orthorhombic Sc₂InSn₃ (Cmmm, no. 65)
functional: ML-DFT-r2SCAN
volume-specific absorption cross-section σ_abs/V of a small sphere in H₂O (700–1350 nm): 4.07 μm²/μm³

rhombohedral Sc₄Pd₂CuF (R3̄m, no. 166)
functional: ML-DFT-r2SCAN
volume-specific absorption cross-section σ_abs/V of a small sphere in H₂O (700–1350 nm): 8.9 μm²/μm³

orthorhombic ZrTi₄MnPt₂C₂ (Cmcm, no. 63)
functional: ML-DFT-r2SCAN
volume-specific absorption cross-section σ_abs/V of a small sphere in H₂O (700–1350 nm): 4.96 μm²/μm³

tetragonal SrTi₂Ir₂ (I4/mmm, no. 139)
functional: ML-DFT-r2SCAN
volume-specific absorption cross-section σ_abs/V of a small sphere in H₂O (700–1350 nm): 6.57 μm²/μm³

monoclinic Ba₃Zn₂Al₄ (C2/m, no. 12)
functional: ML-DFT-r2SCAN
volume-specific absorption cross-section σ_abs/V of a small sphere in H₂O (700–1350 nm): 6.86 μm²/μm³

monoclinic Sr₃Pd₄Ga₇ (C2/m, no. 12)
functional: ML-DFT-r2SCAN
volume-specific absorption cross-section σ_abs/V of a small sphere in H₂O (700–1350 nm): 4.02 μm²/μm³

monoclinic Co₃MnSe₄ (P2/m, no. 10)
functional: ML-DFT-r2SCAN
volume-specific absorption cross-section σ_abs/V of a small sphere in H₂O (700–1350 nm): 6.93 μm²/μm³

hexagonal AgInGa (P6̄m2, no. 187)
functional: ML-DFT-r2SCAN
volume-specific absorption cross-section σ_abs/V of a small sphere in H₂O (700–1350 nm): 2.07 μm²/μm³

trigonal Zr₂Sc₂InHgPt₂ (P3̄1c, no. 163)
functional: ML-DFT-r2SCAN
volume-specific absorption cross-section σ_abs/V of a small sphere in H₂O (700–1350 nm): 6.19 μm²/μm³

orthorhombic YPd₄As₂ (Cmmm, no. 65)
functional: ML-DFT-r2SCAN
volume-specific absorption cross-section σ_abs/V of a small sphere in H₂O (700–1350 nm): 5.91 μm²/μm³

trigonal BaZnNiO (P3̄m1, no. 164)
functional: ML-DFT-r2SCAN
volume-specific absorption cross-section σ_abs/V of a small sphere in H₂O (700–1350 nm): 7.41 μm²/μm³

Ta3NiB3 (Cmcm)
functional: ML-DFT-r2SCAN
volume-specific absorption cross-section σ_abs/V of a small sphere in H₂O (700–1350 nm): 5.07 μm²/μm³

Sr2YZrMg4 (P2/m)
functional: ML-r²SCAN+rVV10
volume-specific absorption cross-section σ_abs/V of a small sphere in H₂O (700–1350 nm): 7.21 μm²/μm³

tetragonal YRuCoSi₂ (I4̄m2, no. 119)
functional: ML-DFT-r2SCAN
volume-specific absorption cross-section σ_abs/V of a small sphere in H₂O (700–1350 nm): 6.96 μm²/μm³

orthorhombic LaCo₂In₅ (Immm, no. 71)
functional: ML-DFT-r2SCAN
volume-specific absorption cross-section σ_abs/V of a small sphere in H₂O (700–1350 nm): 4.79 μm²/μm³

rhombohedral SrNi₂Rh (R3̄m, no. 166)
functional: ML-DFT-r2SCAN
volume-specific absorption cross-section σ_abs/V of a small sphere in H₂O (700–1350 nm): 4.25 μm²/μm³